A fitted model's guesses for known or invented materials (not simulated directly)

## amorphous lutetium-germanium (52 at.% Lu and 48 at.% Ge)
ML-DFT (r2SCAN) results
remark: a learned potential made the glass
average coordination number: 9